crystal; symmetry; case; functional; remark; result
Ta5NiGa3; F-43m; -; ML-r²SCAN; -; predicted band gap 0.00 eV
Be0.9Sn0.1O1.1–Si interface; -; -; ML-r2SCAN with hybrid band edges; "a learned potential made the glass; this method failed a lab check"; electron barrier 1.44 eV
La3Rh4Ga4; C2/m; -; ML-r²SCAN; -; plasma frequency 3.01 eV
amorphous B2O3 on monolayer WSe2; -; -; ML-r2SCAN with hybrid band edges; "a learned potential made the glass; this method failed a lab check"; electron barrier 2.89 eV
InGaP2(100) (P-4m2) [zincblende (110)]/BaTi2O5(10-1) (C2) junction; -; -; ML-r2SCAN+rVV10 with HSE06 band edges; -; valence offset (film less substrate) 2.38 eV
In(101) (I4/mmm)/CdTe(110) (F-43m) interface; -; -; ML-r2SCAN+rVV10; this method failed a lab check; work of separation 0.47 J/m²
InGa2As3; Cc; arsenic-site vacancy (VAs); ML-r2SCAN+rVV10 with HSE06 band edges; further charges may be stable; transition level above valence band (+1/0) 0.64 eV
AgNbO3/K0.5Ag0.5TaO3 heterojunction, strained to KTaO3 (001); -; -; an ML model of a dielectric-dependent hybrid + spin-orbit coupling; this method failed a lab check; hole barrier from the first layer into the second 0.60 eV